The (321) surface of Co24Al5 (I-43m) was studied in an ML model of the study of adsorption in HSE06 (starting from r²SCAN's structures), where its CO adsorption energy (HSE06) equals -1.82 eV. The (010) surface of YAu2In (Pmn21) was studied in ML-RPBE, where its RPBE adsorption energy of N equals 0.30 eV. an In₅Ru₄La₉(102) slab (I4/mmm, no. 139) was studied in ML-RPBE, where its RPBE adsorption energy of H equals -0.78 eV. a NaCl-type TiS(100) slab was studied in ML-RPBE, where its RPBE adsorption energy of N equals 0.31 eV. Within ML-RPBE, an Al₂Cu₂NbTa(100) slab (Amm2, no. 38) is found to have a RPBE adsorption energy of N of -1.34 eV. Within ML-RPBE, a TeCu₂Ti₂(001) slab (C2/m, no. 12) is found to have a CO adsorption energy (RPBE) of -0.93 eV. Within ML-RPBE, the (0001) surface of InSnCl3 (R-3) is found to have a RPBE adsorption energy of H of 1.53 eV. a Sn₂FeSr(131) slab (Cmcm, no. 63) was studied in ML-RPBE, where its RPBE adsorption energy of O equals -0.61 eV. The (110) surface of Fe3Ir (Fm-3m) was studied in ML-RPBE, where its RPBE adsorption energy of H equals -0.51 eV. an InTe(0001) slab (R3̄m, no. 166) was studied in ML-RPBE, where its RPBE adsorption energy of O equals 2.22 eV. Within an ML model of the study of adsorption in HSE06+D4 (starting from r²SCAN's structures), a Cu₈Si₄Ni₈BiSb(101̄1) slab (P321, no. 150) is found to have a S adsorption energy (HSE06+D4) of -1.59 eV. Within an ML model of the study of adsorption in HSE06+D4 (starting from r²SCAN's structures), a MgCaGe₂S₆(110) slab (C2/c, no. 15) is found to have a H adsorption energy (HSE06+D4) of 0.38 eV. Within ML-r2SCAN, an AuIn₂Fe(001) slab (P4/mmm, no. 123) is found to have a DFT-r2SCAN adsorption energy of atomic hydrogen of 0.09 eV. a Sc₂GeIr₅B₂(110) slab (P4/mbm, no. 127) was studied in an ML model of the study of adsorption in HSE06+D4 (starting from r²SCAN's structures), where its CO adsorption energy (HSE06+D4) equals -1.99 eV. Within ML-RPBE, a Sr₃AtO₆(022̄1) slab (R3̄, no. 148) is found to have a RPBE adsorption energy of N of 1.69 eV. a TiCo₄Fe₃(111) slab (P4/mmm, no. 123) was studied in ML-RPBE, where its RPBE adsorption energy of N equals -0.99 eV.